Output of a DFT surrogate for possibly hypothetical materials (not first-principles results):

compound & symmetry & system & functional & E$_{form}$ [eV] \\
\hline
CaAl2S4 & Fddd & neutral S vacancy, S-rich & ML-r²SCAN & 3.97 \\
Co1 Fe1 Si1 & Pnma & point defect $\mathrm{V_{Fe}}^{0}$, iron chemical potential at its upper limit & ML-r²SCAN & 1.17 \\
Cu2 Pd3 Sm1 & P6/mmm & point defect $\mathrm{V_{Cu}}^{0}$, copper chemical potential at its upper limit & ML-r²SCAN & 1.00 \\
Ag1 Mn2 Ni1 O6 & C2/m & point defect $\mathrm{V_{O}}^{0}$, oxygen chemical potential at its upper limit & ML-r²SCAN & 2.80 \\
Be3 Ca1 F9 K1 & P$\bar{6}$c2 & point defect $\mathrm{V_{Ca}}^{0}$, calcium chemical potential at its upper limit & ML-r²SCAN & 15.33 \\
Cs1 Dy3 N4 & Cmmm & point defect $\mathrm{V_{N}}^{0}$, nitrogen chemical potential at its upper limit & ML-r²SCAN & -0.01 \\
C1 Ga1 Tc2 & P6$_{3}$/mmc & point defect $\mathrm{V_{Tc}}^{0}$, technetium chemical potential at its upper limit & ML-r²SCAN & 1.07 \\
Al1 Cu4 S3 & C2/m & point defect $\mathrm{V_{S}}^{0}$, sulfur chemical potential at its upper limit & ML-r²SCAN+rVV10 & 2.25 \\